Estimated by a model fitted to DFT

Calculations on the (Li_{i} + Ni_{i}) complex in o-hafnium dioxide (Pca21, #29) with surrogate HSE yield a binding energy (n-type limit, E_F = E_c, energy cost of separating the pair) of 0.43 eV. With surrogate HSE, we obtain for the (Te_{Si} + Cu_{i}) complex in diamond cubic elemental silicon a binding energy ((Te_{Si}-Cu_{i})^× formed from Te_{Si}^× + Cu_{i}^×, energy cost of separating the pair) of 0.61 eV. With ML-estimated HSE, we obtain for the (Br_{C} + N_{Si}) complex in 4H-carborundum (remark: shallow levels aren't counted) a (2+/1+) defect level above the top of the valence band of 2.08 eV. Calculations on the (Ta_{W} + Fe_{i}) complex in 2H-tungsten(IV) selenide with estimated HSE (remark: shallow levels aren't counted) yield a (1+/0) defect level above the top of the valence band of 0.95 eV. Calculations on the (Se_{As} + Si_{Ga}) complex in zinc-blende gallium(III) arsenide (F-43m, #216) with ML-estimated HSE yield a binding energy ((Se_{As}-Si_{Ga})^× formed from Se_{As}^• + Si_{Ga}^• + 2 e⁻, energy cost of separating the pair) of -0.1 eV. With ML-estimated HSE, we obtain for the (In_{Al} + Sn_{Al}) complex in α-aluminium oxide (R-3c, #167) (remark: shallow levels aren't counted) a (1+/1-) defect level above the top of the valence band of 5.72 eV. Calculations on the (C_{As} + Fe_{Ga}) complex in CuAu-I ordered InGaAs2 (P-4m2, #115) (an ordered alloy) with ML-predicted HSE yield a binding energy (neutral pair from neutral constituents, energy cost of separating the pair) of 0.11 eV. Calculations on diffusion of interstitial germanium in wurtzite aluminium nitride (doubly positive) with ML-predicted r²SCAN yield a migration barrier of 1.04 eV. With estimated HSE, we obtain for the (O_{N} + Sb_{Ga}) complex in hexagonal gallium(III) nitride a binding energy ((O_{N}-Sb_{Ga})^••• formed from O_{N}^• + Sb_{Ga}^••, energy cost of separating the pair) of -1.44 eV. Calculations on the (Bi_{Ge} + Cu_{i}) complex in zinc-blende SiGe (an ordered alloy) with surrogate HSE (remark: shallow levels aren't counted) yield a (2+/0) defect level above the top of the valence band of 0.59 eV. With ML-estimated HSE, we obtain for the (Br_{O} + Vac_{O}) complex in alpha-quartz silicon dioxide (P3221, #154) (remark: shallow levels aren't counted) a (1+/0) defect level below the bottom of the conduction band of 2.34 eV. Calculations on the (B_{Si} + Fe_{i}) complex in beta-trisilicon tetranitride (P63/m, #176) with ML-estimated HSE yield a binding energy (n-type limit, E_F = E_c, energy cost of separating the pair) of -0.41 eV. With ML-HSE, we obtain for the (Na_{Zr} + Ti_{Zr}) complex in m-zirconium oxide a binding energy ((Na_{Zr}-Ti_{Zr})′ formed from Na_{Zr}′ + Ti_{Zr}^×, energy cost of separating the pair) of 0.55 eV. Calculations on diffusion of interstitial chromium in hexagonal boron nitride (net charge 0) with surrogate r²SCAN yield a migration barrier of 0.24 eV. Calculations on the (Ag_{In} + F_{i}) complex in ZB indium(III) phosphide with ML-estimated HSE yield a binding energy (neutral pair from neutral constituents, energy cost of separating the pair) of 0.81 eV. With ML-HSE, we obtain for La on Si's site next to interstitial Co in Si2N2O (Cmc21) (remark: shallow levels aren't counted) a (2+/1+) defect level above the top of the valence band of 0.36 eV. With surrogate r²SCAN, we obtain for the palladium–vacancy pair moving on the nitrogen sublattice in WC-type tantalum mononitride a migration barrier of 4.77 eV. With ML-predicted HSE, we obtain for Be on W's site next to interstitial Li in 2H-WS2 (P63/mmc) a binding energy (n-type limit, E_F = E_c, energy cost of separating the pair) of 1.77 eV. With surrogate HSE, we obtain for the (Bi_{Ge} + Mn_{i}) complex in germanium-I (remark: shallow levels aren't counted) a (2+/1+) defect level above the top of the valence band of 0.35 eV. Calculations on the (Ga_{Hf} + H_{i}) complex in monoclinic HfZrO4 (hafnium zirconate) (Pc, #7) (an ordered alloy) with ML-predicted HSE yield a binding energy ((Ga_{Hf}-H_{i})′′ formed from Ga_{Hf}′ + H_{i}′, energy cost of separating the pair) of 0.17 eV. Calculations on the (In_{Zn} + Lu_{Zn}) complex in wurtzite zinc(II) oxide with surrogate HSE yield a binding energy (n-type limit, E_F = E_c, energy cost of separating the pair) of -0.46 eV. Calculations on As migration by the vacancy mechanism in La2O3 (P-3m1) (hexagonal, on O's site, paired with a vacancy of O, charge -1) with ML-estimated r²SCAN yield a migration barrier of 2.84 eV. With ML-HSE, we obtain for the (Cd_{Al} + Re_{La}) complex in rhombohedral lanthanum aluminum oxide (R-3c, #167) a binding energy ((Cd_{Al}-Re_{La})′′ formed from Cd_{Al}′ + Re_{La}′, energy cost of separating the pair) of 0.25 eV. Calculations on the (F_{Sb} + In_{Ga}) complex in zinc-blende gallium(III) antimonide with ML-predicted HSE yield a binding energy (neutral pair from neutral constituents, energy cost of separating the pair) of 0.61 eV.